Bi₂CuPr in P4/nmm | ML-r2SCAN+rVV10 | shear modulus: 29.3 GPa
Te₅₉Ga₂₆Pb₉Sb₆ glass | ML-r2SCAN with HSE06's shift (remark: a learned potential made the glass; this method failed a lab check) | estimated Tauc gap: 0.81 eV
NNb₃Sn₃ in Fd-3m | ML-DFT-r2SCAN (remark: without LO-TO splitting) | top optical phonon: 511 cm⁻¹
Fe₅Ta₂Ti in Pbam | ML-DFT-r2SCAN | plasma frequency: 3.55 eV